Properties predicted by machine learning for real and hypothetical materials (not calculations)

With ML-r2SCAN+rVV10 with HSE06 band edges, we obtain for Al(111)/1L-PtSe₂ (remark: this method failed a lab check) an electron injection barrier of 0.83 eV.
Calculations on VN(100)/1L-PtSe₂ with ML-r2SCAN+rVV10 with HSE06 band edges (remark: this method failed a lab check) yield an electron injection barrier of 0.52 eV.
Calculations on ZrTe₂/1L-MoS₂ with ML-r2SCAN+rVV10 with HSE06 band edges (remark: this method failed a lab check) yield an electron injection barrier of 0.82 eV.
Calculations on Tl(101̄0)/1L-arsenene with ML-r2SCAN+rVV10 with HSE06 band edges (remark: this method failed a lab check) yield an electron injection barrier of 0.52 eV.
With ML-r2SCAN+rVV10 with HSE06 band edges, we obtain for In(001)/1L-MoTe₂ (remark: this method failed a lab check) an electron injection barrier of 0.46 eV.
With ML-r2SCAN+rVV10 with HSE06 band edges, we obtain for Td-WTe₂/1L-HfS₂ (remark: this method failed a lab check) an electron injection barrier of 0.24 eV.
With ML-r2SCAN+rVV10 with HSE06 band edges, we obtain for monolayer BiOI on Tl(10-10) (remark: this method failed a lab check) an electron injection barrier of -0.54 eV.
With ML-r2SCAN+rVV10 with HSE06 band edges, we obtain for ZrSiSe/1L-MoSSe (S side down) (remark: this method failed a lab check) an electron injection barrier of 0.64 eV.